Estimated by a model fitted to DFT

Task: estimate the ML-estimated r2SCAN result for interstitially diffusing Ru, q = +1 in 3C-SiC.
Answer: migration energy 2.03 eV